Estimates, from a fitted model

# ML-estimated Debye temperature [K]; ML-estimated highest phonon frequency [cm⁻¹]; ML-estimated average atomic volume [Å³]; ML-estimated bulk modulus B [GPa]
VGeW | 435, 320, 14.45, 220
K2Ba2NiSe2O2 | 196, 560, 25.1, 37
As2Fe2Li | 267, 330, 15.20, 58
orthorhombic SeInSn (No. 46) | 172, 210, 28.4, 34
Co2AgB2F11 | 287, 1100, 12.46, 36
HfZrTiNbCr | 235, 280, 18.62, 120
Mg2TaBO6 | 586, 1200, 10.00, 170
NdAl2O2 | 432, 540, 15.20, 110
Ba2Zn2Sb3 | 213, 190, 31.1, 41
NaGeZn | 268, 230, 20.9, 38
TbCo4N2 | 430, 600, 11.21, 190
CoBr | 168, 250, 21.9, 23
Sr4Rh2O | 200, 320, 26.7, 48
cubic Ba2FeCrO6 (No. 225) | 414, 710, 12.90, 150
Nd3Sn4Ni4 | 271, 210, 20.6, 90
Ba0.92Ni4Sb7.6Sn4.4 | 264, 210, 23.5, 80